Approximate values: calculated results with some random noise added.

For a defect pair of La incorporated on the Hf sublattice and a Li interstitial defect (La_Hf–Li_i) in m-HfO2 (remark: the host may rearrange around La_Hf(+2)), the binding energy Eb for Fermi level at the host's own trapped hole's level (energy cost of separating the pair) expected from approximate HSE is -0.02 eV.
The approximate HSE prediction for the binding energy Eb for EF = Ev + Eg/2 (energy cost of separating the pair) of Mg on Ti's site next to interstitial H in tetragonal SrTiO3 (I4/mcm) (remark: sensitive to the host's soft mode; the perfect host can distort, which the reference lacks) is 0.5 eV.
Here the binding energy Eb for EF = Ev + Eg/2 (energy cost of separating the pair) for a defect pair of W incorporated on the Hf sublattice and a H interstitial defect (W_Hf–H_i) in m-HfO2 is given by approximate HSE as about -0.13 eV.
With exchange and correlation described by approximate r²SCAN, the binding energy Eb for (C_N–V_N) (q = 0) from C_N (q = -1) + V_N (q = +1) (energy cost of separating the pair) for a defect pair of C incorporated on the N sublattice and a N monovacancy (C_N–V_N) in sinoite (Si2N2O) (remark: C_N–v_N(0) can rearrange into a lower defect; C_N–v_N can rearrange into a lower defect; v_N can rearrange into a lower defect) is about 1.3 eV.
Checked the approximate PBE0 binding energy Eb for (Zr_Al–H_i) (q = -1) from Zr_Al (q = 0) + H_i (q = -1) (energy cost of separating the pair) for a defect pair of Zr incorporated on the Al sublattice and a H interstitial defect (Zr_Al–H_i) in α-Al2O3 (R-3c) and got 1.4 eV.
